Machine-learning estimates, not calculations

Crystal  Method  Work of interfacial separation [J/m^2]
cubic LiTl(110) on a cubic YSe(100) substrate  ML-predicted r²SCAN+rVV10  0.72
cubic Cu<sub>3</sub>VSe<sub>4</sub>(110) on a cubic Si(100) substrate  ML-predicted r²SCAN+rVV10  1.13
cubic Cr<sub>3</sub>Si(100) on a cubic ZrN(100) substrate  ML-predicted r²SCAN+rVV10  3.7
hexagonal ScB<sub>2</sub>(10-11) on a cubic FeCo(110) substrate  ML-predicted r²SCAN+rVV10  4.1